Compound	Symmetry	Case	Method	E_vac − E_VBM [eV]
(501) GePBr surface	Pnnm, no. 58	-	ML-r²SCAN	6.2
(201) V4FeCuO12 surface	C2/m, no. 12	-	ML-r2SCAN+U+rVV10	7.0
LaScO3	P63/mmc	(10-10) surface	ML-r²SCAN	5.4
(02-21) KLi2YCl6 surface	R3, no. 146	-	ML-r2SCAN+rVV10	7.4